Rough figures, taken from calculations and perturbed at random.

As for Ge substituting for Al, Ga or In at the In₀.₅Al₀.₅As/In₀.₅Ga₀.₅As(001) interface (1.44×10¹⁴ cm⁻²), the ΔE vs. main interface site (Ga site, In₀.₅Ga₀.₅As atomic layer 4) with approximate r2SCAN comes out at about 0.04 eV.
Note that the approximate r2SCAN segregation energy E_seg from the In₀.₅Al₀.₅As interior for Cu_i at the In₀.₅Al₀.₅As/InP(001) heterointerface (1.43×10¹⁴ cm⁻²) is 0.01 eV.
System: MgS0.4375Se0.5625/ZnSe0.375Te0.625 on InP(001); functional: approximate HSE06 with spin–orbit coupling; VBO (MgS₀.₄₃₇₅Se₀.₅₆₂₅ relative to ZnSe₀.₃₇₅Te₀.₆₂₅): -1.67 eV.
For He migration by the interstitial mechanism in Ge (Fd-3m, diamond-cubic, charge 0), approximate r2SCAN gives the barrier to long-range migration in three dimensions as about 0.84 eV.
The barrier to long-range migration in three dimensions for interstitial helium diffusion in tetragonal SrTiO₃ (I4/mcm, tetragonal, net charge 0), according to approximate HSE06, is about 1.08 eV.
Approximate r²SCAN+rVV10 with HSE06 band edges VBO (C relative to CaPdF₆) for C(100) [Fd3̄m] on top of CaPdF₆(101̄1) [R3̄]: 2.59 eV.
We consider CuGaS₂(110) [I4̄2d] on top of LaAlO₃(110) [Pm3̄m], for which the approximate r²SCAN+rVV10 with HSE06 band edges VBO (CuGaS₂ relative to LaAlO₃) is about 2.70 eV.
For the transition level ε(0/2+) measured down from the CBM of a hydrogen–nitrogen defect pair (Hᵢ–N_O) in o-HfO₂ (Pca2₁, orthorhombic), approximate HSE06 yields about 4.8 eV.
The approximate r2SCAN value of the E_seg,min for the Au host with Be solute at T = 800 K is -0.69 eV.
The approximate r2SCAN prediction for the Eb (> 0 is attractive) for (N_O–Sr_La)³⁺ formed from N_O⁴⁺ + Sr_La⁻ of a strontium–nitrogen defect pair (Sr_La–N_O) in rhombohedral LaAlO₃ is 1.01 eV.
The segregation energy E_seg from the In₀.₂₅Ga₀.₇₅N interior obtained with approximate HSE06 for the Be-on-Ga or Be-on-In substitutional defect at the interface of In₀.₂₅Ga₀.₇₅N on (0001) GaN (2.85×10¹⁴ cm⁻²) is 0.11 eV.
If approximate PBE0 is used for an oxygen–niobium defect pair (Oᵢ–Nb_Zr) in monoclinic ZrO₂ (remark: Nb_Zr–O_i(-3) is lower with its parts further apart; the host may rearrange around Nb_Zr–O_i(-3)), the resulting transition level ε(3−/2−) measured from the VBM is 4.77 eV.
Result for the N-doped Mo Σ3(110) twist GB (interstitial site 1), approximate r²SCAN (Ansatz, on a learned potential's structure, mesh ang: 32) level, segregation energy per defect: about -0.22 eV.
